1. amorphous Al61Si20Ca19 oxide: ML-r2SCAN+rVV10 (remark: a learned potential made the glass) density 2.87 g/cm^3
2. Ba2PuF8 (space group I4/mmm), Ba vacancy: ML-r2SCAN with HSE06 band edges (remark: further charges may be stable) trap level Et − Ev (0/1-) 1.48 eV
3. orthorhombic RuAs2 (space group Pnnm): ML-HSE06 formation enthalpy -0.51 eV per atom
4. monoclinic K2Zn7Sn2As8 (space group Pc): ML-r2SCAN+rVV10 bulk modulus B 53 GPa
5. dolomite-type MgSn(BO3)2, Be_B defect: ML-r2SCAN with HSE06 band edges (remark: further charges may be stable) trap level Et − Ev (0/1-) 1.93 eV
6. trigonal Ca5Sb3F (space group P321): ML-r2SCAN+rVV10 electron effective mass m* 0.76 m_0
7. Ag2SO3 (space group P21/c), B on O's site: ML-HSE06 (remark: further charges may be stable) trap level Et − Ev (1+/0) 1.00 eV
8. tetragonal ordered Hf0.5Zr0.5P4S12 (space group I-42m), V_S[0] defect, S-rich conditions: ML-r2SCAN+rVV10 formation energy E_f 0.77 eV
9. orthorhombic Li2ZnPbO4 (space group Pmn2_1): ML-r²SCAN modulus of rigidity 33.0 GPa
10. orthorhombic BaCuO2 (space group Cmcm), barium vacancy diffusion, ion charge: 2, path: the easiest: ML-HSE06 on a learned potential's paths Em 1.33 eV
11. orthorhombic HgZn2Si3As6 (space group I2_12_12_1), (013) surface plane, from the bulk band edges: ML-r²SCAN IP 5.13 eV
12. Cd(0001)–1L-ZrNCl interface: ML-r2SCAN+rVV10 Wad (unrelaxed) 0.36 J/m²
13. rhombohedral CsN (space group R-3m): ML-r²SCAN bulk modulus B 14.9 GPa
14. orthorhombic Ba4AuZn2 (space group Cmcm): ML-GGA-PBEsol electron-phonon resistivity at 300 K 129 μΩ-cm
15. CaYGa (space group P63/mmc), (0001) surface: ML-r²SCAN WF 2.37 eV
16. monoclinic NaCoTiO4 (space group P2_1/m): ML-r²SCAN modulus of rigidity 48.1 GPa
17. a-Zr0.66Hf0.25La0.09O0.78N0.78: ML-r2SCAN with HSE06's shift (remark: a learned potential made the glass; this method failed a lab check) predicted optical band gap (Tauc) 3.03 eV
18. monoclinic Be2Al6O11 (space group P2_1), V_O defect: ML-r2SCAN with HSE06 band edges (remark: further charges may be stable) trap level Et − Ev (0/1-) 7.11 eV
19. Ta3Sc/a-Al2O3: ML-r²SCAN (remark: a learned potential made the glass) W_sep (unrelaxed) 3.73 J/m²
20. trigonal Ti3TaY2N2 (space group P3m1): ML-r²SCAN predicted energy band gap 0.00 eV
21. MgCo5MnO12 (space group P1): ML-r2SCAN+U modulus of rigidity 54 GPa
22. rhombohedral Mg3ZnSi3As6Se (space group R3): ML-r2SCANh static k value 10.2
23. CoVO3 (space group R-3), Co migration by the vacancy mechanism, charge: 1, path: the easiest: ML-HSE06 on a learned potential's paths Em 0.98 eV
24. monoclinic MnGe2S4 (space group C2/c): ML-r2SCAN+rVV10 hole mass 1.44 m_0
25. monoclinic ZrZn3Ga2Te3O17 (space group Pc): ML-r2SCAN, quasi-harmonic to first order αV/3 at 300 K (r2SCAN) 6.2 ppm/°C
26. TiNi on InGaAs2(001): ML-r²SCAN γ_int 0.15 J/m²
27. TiP2S6(100) [Fdd2] on a BeTe(110) [F-43m] substrate: ML-r2SCAN+rVV10 (remark: this method failed a lab check) W_sep 0.18 J/m²
28. tetragonal KAuCd2 (space group I-4m2), (112) surface plane: ML-RPBE DFT-RPBE CO adsorption energy -0.17 eV
29. orthorhombic Sc4Zn2BiPd8Pt2 (space group Cmmm): ML-r²SCAN modulus of rigidity 42.4 GPa
30. rhombohedral PtSnAl (space group R-3m): ML-r²SCAN formation enthalpy -0.72 eV per atom
31. CdH12C7Se7N3O6 (space group P-1): ML-r2SCAN+rVV10 formation enthalpy -0.39 eV per atom
32. a-SiO2–Y2O3–TiO2 (70.7 mol% SiO2, 22 mol% Y2O3, 7.3 mol% TiO2): an ML model of a learned potential density 3.39 g/cm^3